Surrogate-model predictions

When copper gallium oxide (01-12) covered by TaRu(101) is calculated with ML-estimated r2SCAN+rVV10 (remark: this method failed a lab check: work of separation), the ideal work of separation is 2.24 J/m².

When TmNiSb(110) covered by argon(110) is calculated with ML-estimated r2SCAN+rVV10, the ideal work of separation is 0.24 J/m².